Within ML-r²SCAN, vanadium in hexagonal close-packed cobalt at 600 K is found to have a grain boundary segregation free energy of -0.16 eV. Sc in the Mo matrix (T = 650 K) was studied in ML-r²SCAN, where its grain boundary segregation free energy equals -0.51 eV. Within ML-r²SCAN, Tl in the Ti matrix (T = 800 K) is found to have a grain boundary segregation free energy of -0.33 eV. Ba in Al at 550 K was studied in ML-r²SCAN, where its grain boundary segregation free energy equals -2.25 eV. C in the Al matrix (T = 450 K) was studied in ML-r²SCAN, where its grain boundary segregation free energy equals -0.51 eV. Within ML-r²SCAN, As in the Au matrix (T = 600 K) is found to have a grain boundary segregation free energy of -0.39 eV. Within ML-r²SCAN, Ti in the Mo matrix (T = 900 K) is found to have a grain boundary segregation free energy of -0.10 eV. Within ML-r²SCAN, B in the Ir matrix (T = 750 K) is found to have a grain boundary segregation free energy of -1.62 eV.